ML-DFT-r2SCAN gives BeH₇KOs(102̄) (No. 2) an ionization potential (IP) of 5.72 eV.
ML-r²SCAN+rVV10 predicts that AgIn₂PS₂(103) (No. 119) has an ionization potential (IP) of 5.56 eV.
ML-r²SCAN+rVV10 gives C₁₂H₁₈O₂S(100) (No. 5) an ionization potential (IP) of 4.84 eV.
ML-DFT-r2SCAN gives CaS₆TeTi(101̄) (No. 14) an ionization potential (IP) of 5.70 eV.
ML-r²SCAN+rVV10 gives CaPS(001) (No. 62) an ionization potential (IP) of 4.84 eV.
ML-r²SCAN+rVV10 gives CdCs₂SnTe₄(011) (No. 70) an ionization potential (IP) of 4.45 eV.
ML-DFT-r2SCAN predicts that the (0001) surface of Sr2Lu2O5 (P-3m1) has an ionization potential (IP) of 6.16 eV.
ML-DFT-r2SCAN predicts that AlF₆Ga(101̄1) (No. 148) has an ionization potential (IP) of 9.99 eV.